# Values estimated by a neural network for real and hypothetical materials

With ML-r2SCAN+rVV10, we obtain for the (100) surface of scandium mercury nitride Sc3HgN (Pm-3m, #221) a surface energy per unit area of 1.73 J/m^2.

With ML-r2SCAN, we obtain for the (110) surface of SnBaInSbO6 (F-43m, #216) a surface energy per unit area of 0.49 J/m^2.